Crystal  Symmetry  System  Functional  Remark  Result
monoclinic Ba$_{12}$BiV$_7$O$_{30}$(O$_2$)  Cm  (301) surface, from the bulk band edges  ML-hybrid DFT (HSE06)  -  IP 6.78 eV
Ba$_3$W/a-Al$_2$O$_3$  -  -  ML-DFT (r2SCAN)  a learned potential made the glass; this method failed a lab check  effective gate work function φ$_m$,eff 3.27 eV
orthorhombic C$_2$H$_8$TaO$_3$As  P2$_1$2$_1$2$_1$  -  ML-r2SCAN+rVV10  -  hole effective mass 4.2 m_e
trigonal NbRhCu$_4$  P3$_2$21  -  ML-DFT (r2SCAN)  -  G-modulus 62 GPa